Estimates for ideal, clean interfaces

Pmmn CuTe(001) on P63/mmc InGaO3(10-10) by ML-predicted r²SCAN+rVV10 (remark: this method failed a lab check: work of separation) -> work per unit area to separate the interface into two free surfaces 0.4 J/m2
rhombohedral InSe(0001) covered by monoclinic SrAl4O7(100) by ML-predicted r²SCAN+rVV10 -> work per unit area to separate the interface into two free surfaces 0.3 J/m2
I4/mmm Gd2BiO2(101) on Im-3m K(110) by ML-predicted r²SCAN+rVV10 -> work per unit area to separate the interface into two free surfaces 0.9 J/m2
B2 ErMg(111) covered by orthorhombic BaPd(010) by ML-predicted r²SCAN+rVV10 -> work per unit area to separate the interface into two free surfaces 1.3 J/m2
monoclinic Ag2SiS3(10-1) covered by orthorhombic ZrTe5(010) by ML-predicted r²SCAN+rVV10 (remark: this method failed a lab check: work of separation) -> work per unit area to separate the interface into two free surfaces 0.2 J/m2
cubic PtP2(100) covered by orthorhombic CrB(010) by ML-predicted r²SCAN+rVV10 (remark: this method failed a lab check: work of separation) -> work per unit area to separate the interface into two free surfaces 3.7 J/m2
AlB2-type YSi2(10-11) covered by hexagonal Ta2AlC(0001) by ML-predicted r²SCAN+rVV10 -> work per unit area to separate the interface into two free surfaces 4 J/m2
tetragonal Ti5Te4(100) covered by B2 VTc(110) by ML-predicted r²SCAN+rVV10 -> work per unit area to separate the interface into two free surfaces 1.6 J/m2
cubic BaTe(100) covered by rhombohedral Y2C(10-14) by ML-predicted r²SCAN+rVV10 (remark: this method failed a lab check: work of separation) -> work per unit area to separate the interface into two free surfaces 0.8 J/m2
Ta(110) on top of Si-terminated CoSi(111) (FeSi structure) by ML-predicted r²SCAN+rVV10 (remark: this method has passed no lab check, and failed one on pairs that react) -> reversible work per unit area to separate the interface into two free surfaces 4.7 J/m2
Fm-3m Au(111) on P6/mmm YCu5(0001) by ML-predicted r²SCAN+rVV10 -> work per unit area to separate the interface into two free surfaces 3.3 J/m2
pyrochlore Bi2Ru2O7(111) covered by L21 Co2MnSn(111) by ML-predicted r²SCAN+rVV10 -> work per unit area to separate the interface into two free surfaces 3.1 J/m2
cubic SrMg(110) covered by hexagonal MoC(10-10) by ML-predicted r²SCAN+rVV10 -> work per unit area to separate the interface into two free surfaces 2.6 J/m2
Fm-3m LiBr(100) on R-3m RbSmS2(11-20) by ML-predicted r²SCAN+rVV10 -> work per unit area to separate the interface into two free surfaces 0.4 J/m2
orthorhombic Sb2S3(100) covered by cubic LaCd(110) by ML-predicted r²SCAN+rVV10 (remark: this method failed a lab check: work of separation) -> work per unit area to separate the interface into two free surfaces 1.6 J/m2
Rh(111) on top of AlF3(11−20) (rhombohedral trifluoride structure) by ML-predicted r²SCAN+rVV10 (remark: this method failed a lab check: a work of adhesion's change between two substrates) -> reversible work per unit area to separate the interface into two free surfaces 0.3 J/m2
cubic Laves phase ZrW2(100) covered by hexagonal Ru(10-10) by ML-predicted r²SCAN+rVV10 -> work per unit area to separate the interface into two free surfaces 5.6 J/m2
chalcopyrite CuInTe2(001) covered by NaCl-type ThSe(100) by ML-predicted r²SCAN+rVV10 (remark: this method failed a lab check: work of separation) -> work per unit area to separate the interface into two free surfaces 1.3 J/m2
Fm-3m NdTe(100) on R-3m PtCoO2(0001) by ML-predicted r²SCAN+rVV10 -> work per unit area to separate the interface into two free surfaces 3.7 J/m2
orthorhombic AlO2H(100) covered by hexagonal BaAg5(10-10) by ML-predicted r²SCAN+rVV10 (remark: this method failed a lab check: work of separation) -> work per unit area to separate the interface into two free surfaces 0.7 J/m2
Pm-3m LaPb3(100) on P-6m2 ZrTe(10-10) by ML-predicted r²SCAN+rVV10 -> work per unit area to separate the interface into two free surfaces 1 J/m2
half-Heusler ZrCoBi(110) covered by cubic MgPd(110) by ML-predicted r²SCAN+rVV10 (remark: this method failed a lab check: work of separation) -> work per unit area to separate the interface into two free surfaces 2.5 J/m2
orthorhombic CsPbBr3(010) covered by hexagonal MnSb(10-10) by ML-predicted r²SCAN+rVV10 (remark: this method failed a lab check: work of separation) -> work per unit area to separate the interface into two free surfaces 0.4 J/m2
cubic PbTe(100) covered by cubic Rb2S(110) by ML-predicted r²SCAN+rVV10 -> work per unit area to separate the interface into two free surfaces 0.6 J/m2